Compound  Method  Remark  Predicted Tauc gap [eV]
a-Ge$_{20}$S$_5$Sn$_{11}$Te$_{64}$  ML-r²SCAN with HSE06's shift  a learned potential made the glass; this method failed a lab check  0.39
a-Ge$_{56}$S$_{29}$Se$_{15}$  ML-r²SCAN with HSE06's shift  a learned potential made the glass; this method failed a lab check  0.67
a-In$_{12}$Se$_{57}$Te$_{31}$  ML-r²SCAN with HSE06's shift  a learned potential made the glass; this method failed a lab check  0.83
a-Ge$_{37}$Si$_{28}$Te$_{35}$  ML-r²SCAN with HSE06's shift  a learned potential made the glass; this method failed a lab check  0.62